Formula, Space group, System, Functional, Remark, Result
rhombohedral Sm2Th2UO10, R-3m, "one uranium and one thorium atom with their lattice sites swapped, charge: 0", ML-r2SCAN, -, formation energy of a pair of neighbouring anti-site defects 1.2 eV
non-crystalline As64Te36, -, -, ML-r2SCAN+rVV10, a learned potential made the glass, formation energy E_f 0.1 eV/atom
cubic NiAl(110)/triclinic HfZrO4(001) [baddeleyite (001)] stack, -, -, ML-r2SCAN+rVV10 with HSE06 band edges, this method failed a lab check, barrier height Φ_Bn 1.3 eV
tetragonal CsSnN, I4/mmm, "(101) facet, from the bulk band edges", ML-r2SCAN+rVV10, -, VBM depth below vacuum 2.3 eV
orthorhombic Y17In6Co2Te6Se5, Cmce, -, ML-r2SCAN+rVV10, -, enthalpy of formation -1.3 eV/atom
non-crystalline Al0.74Si0.26O0.83N0.53, -, -, ML-r2SCAN, a learned potential made the glass, energy of formation -2.3 eV/atom
monoclinic NiDy3B4, P21/m, -, ML-r2SCAN, -, B_0 109 GPa
amorphous Hf51Ga27Au22 oxide, -, -, ML-r2SCAN+rVV10, a learned potential made the glass, tensile modulus 115 GPa
"film of cubic ScPt(110) on hexagonal Re(10-10), lattice match 4", -, -, ML-r2SCAN+rVV10, this method failed a lab check, work of interfacial separation 3.8 J/m^2
orthorhombic Li8BrCl3F4, Fddd, -, ML-r2SCAN, -, static dielectric constant 11
amorphous As22In13Se65, -, -, ML-r2SCAN, a learned potential made the glass, ε(0) 14
Mo(110) on a Pb-terminated tetragonal perovskite-type PbTiO3(100) substrate, -, -, ML-r2SCAN+rVV10 with HSE06 band edges, -, barrier height Φ_Bn 0.7 eV
InNb2F11, P21, -, ML-HSE06, -, high-frequency dielectric constant 2.4
tetragonal LiAlSnSe4, I-4, "V_Se, under the most favorable growth conditions for the defect", ML-r2SCAN+rVV10 with HSE06 band edges, further charges may be stable, defect formation energy with E_F halfway between the VBM and CBM 1.5 eV
rhombohedral Na2BiInTe4, R-3m, (10-14) facet, ML-r2SCAN+rVV10, -, γ_surf 0.3 J/m^2
orthorhombic LaTa2NbN6, Pnma, -, ML-r2SCAN, -, effective mass of holes 1.0 m₀
Mg4AgSb3, R3m, (11-20) surface, ML-RPBE, -, DFT-RPBE adsorption energy E_ads of N 0.9 eV
Nb6Mo5Fe, Immm, (001) surface, ML-r2SCAN, -, WF 4.5 eV
V(110) on a fluorite-type BaF2(110) substrate, -, -, ML-r2SCAN+rVV10 with HSE06 band edges, -, barrier height Φ_Bn 2.2 eV
stack with a mixed oxide of terbium (50%) and strontium (50%) between amorphous SiO2 and amorphous HfO2 at a coverage of 10.9×10¹⁴ cations/cm², -, -, ML-r2SCAN, a learned potential made the glass; this method failed a lab check; the HfO2 is largely crystalline, threshold voltage shift -0.84 V
monoclinic Al(SeH)Se, Pm, (010) facet, ML-r2SCAN+rVV10, -, VBM depth below vacuum 6.1 eV
"orthorhombic La2TiO5(001)/chalcopyrite CuInTe2(110) interface, lattice match 2", -, -, ML-r2SCAN+rVV10 with HSE06 band edges, -, ΔE_v (La2TiO5 relative to CuInTe2) -2.6 eV
Cu host with Sr solute at T = 750 K, -, -, ML-r2SCAN, -, grain boundary segregation free energy -1.9 eV
rhombohedral Sc2GeTe4, R-3m, (0001) facet, ML-r2SCAN+rVV10, -, VBM depth below vacuum 5.6 eV
film of cubic MgRh2O4(100) on cubic Fe(110), -, -, ML-r2SCAN+rVV10, this method failed a lab check, work of interfacial separation 4.2 J/m^2
monoclinic RbZn2VMoO8, P21/c, (20-1) facet, an ML model of the study of adsorption in HSE06 (starting from r2SCAN's structures), -, adsorption energy E_ads of NH3 calculated with the HSE06 hybrid functional -1.0 eV
orthorhombic C2H7N7, Pnma, -, ML-HSE06, -, enthalpy of formation 0.0 eV/atom
monoclinic MoTe2(001)/rhombohedral perovskite PrAlO3(10-14) stack, -, -, ML-r2SCAN+rVV10 with HSE06 band edges, this method failed a lab check; 4f levels left out, barrier height Φ_Bn 2.5 eV
tetragonal strontium oxyorthosilicate, I4/mcm, "(001) facet, from the bulk band edges", ML-HSE06, -, VBM depth below vacuum 3.4 eV
Ba3GaAs3, Cmce, -, ML-r2SCAN+rVV10, -, B_0 40 GPa
hexagonal calcium vanadate fluoride, P63/m, -, ML-HSE06, -, high-frequency dielectric constant 3.2
"I41/amd Sn(110) on Pm-3m ZrFe(100), fit 2", -, -, ML-r2SCAN+rVV10, this method failed a lab check, work of interfacial separation 3.3 J/m^2